ML estimates for materials that may not exist (not calculations):

amorphous Si90B10 oxynitride with 40% N by ML-r2SCAN+rVV10 (remark: a learned potential made the glass) -> formation energy -2.06 eV/atom